Approximate values: calculated results with some random noise added.

With the approximate dielectric-dependent hybrid + spin-orbit coupling functional, the hole barrier from β-Ga2O3 into β-Al0.25Ga1.75O3 for the interface of β-Ga2O3 with β-(Al0.125Ga0.875)2O3 (substrate: β-AlGaO3(−201)) (remark: this method failed a lab check: barrier for holes) works out to about -0.06 eV.
The approximate HSE06 + spin-orbit coupling number for the hole barrier from Hg0.5Zn0.5S into ZnSe0.9375Te0.0625 of the interface of HgZnS (Hg content 50%) with ZnSeTe (Te content 6.25%) (substrate: Zn0.1875Mg0.8125S(110)) is -0.47 eV.
The short answer is that the approximate HSE06 + spin-orbit coupling hole barrier from Al0.25Ga0.75As into GaAs0.875Sb0.125 for the interface of AlGaAs (Al content 25%) with GaAsSb (Sb content 12.5%) (substrate: GaAs(001)) is about -0.4 eV.
Checked the approximate dielectric-dependent hybrid + spin-orbit coupling hole barrier from PbZr0.75Ti0.25O3 into KTaO3 for the interface of PbZr0.75Ti0.25O3 with KTaO3 (substrate: Sr0.5Pb0.5HfO3(001)) and got 0.61 eV.
The hole barrier from In0.1875Al0.8125As0.875Sb0.125 into In0.375Al0.5625Ga0.0625As that approximate HSE06 + spin-orbit coupling assigns to the interface of In0.1875Al0.8125As0.875Sb0.125 with In0.375Al0.5625Ga0.0625As (substrate: InP(001)) is about 0.0 eV.
Modelling Si0.78125Ge0.21875/Si0.25Ge0.75 on Si0.5Ge0.5(001) with approximate HSE06 + spin-orbit coupling, one finds that the hole barrier from Si0.78125Ge0.21875 into Si0.25Ge0.75 is about -0.47 eV.
When the interface of β-(Al0.125Ga0.875)2O3 with β-AlGaO3 (substrate: β-Al0.25Ga1.75O3(−201)) (remark: this method failed a lab check: barrier for holes) is treated with approximate dielectric-dependent hybrid + spin-orbit coupling, the hole barrier from β-Al0.25Ga1.75O3 into β-AlGaO3 is 0.2 eV.
With approximate dielectric-dependent hybrid + spin-orbit coupling, the hole barrier from KTaO3 into Ba0.5Sr0.5Sn0.5Ti0.5O3 for the interface of KTaO3 with Ba0.5Sr0.5Sn0.5Ti0.5O3 (substrate: KTaO3(001)) is 0.13 eV.
Note that the approximate HSE06 + spin-orbit coupling hole barrier from In0.3125Ga0.6875Sb into In0.25Ga0.75As0.25Sb0.75 for In0.3125Ga0.6875Sb/In0.25Ga0.75As0.25Sb0.75 on InAs(110) is 0.32 eV.
The table lists the approximate HSE06 + spin-orbit coupling hole barrier from In0.4375Al0.5625P into Ge for the interface of InAlP (In content 43.75%) with Ge (substrate: GaAs(110)) as -1.16 eV.
With approximate dielectric-dependent hybrid + spin-orbit coupling, the hole barrier from PbTiO3 into Ba0.5Sr0.5GeO3 for the interface of PbTiO3 with Ba0.5Sr0.5GeO3 (substrate: PbTiO3(001)) is 0.5 eV.
The approximate dielectric-dependent hybrid + spin-orbit coupling data give the hole barrier from β-Al0.5Ga1.5O3 into β-Al1.5In0.5O3 for the interface of β-(Al0.25Ga0.75)2O3 with β-(Al0.75In0.25)2O3 (substrate: β-Al1.5In0.5O3(−201)) (remark: this method failed a lab check: barrier for holes) as 0.1 eV.
Approximate HSE06 + spin-orbit coupling hole barrier from GaAs0.125Sb0.875 into AlSb for the interface of GaAsSb (Sb content 87.5%) with AlSb (substrate: GaSb(001)): about 0.35 eV.
Within the approximate dielectric-dependent hybrid + spin-orbit coupling approximation, the hole barrier from β-Al0.5In0.25Ga1.25O3 into β-Al0.25Ga1.75O3 for the interface of β-Al0.5In0.25Ga1.25O3 with β-(Al0.125Ga0.875)2O3 (substrate: β-Ga2O3(001)) (remark: this method failed a lab check: barrier for holes) takes the value 0.4 eV.
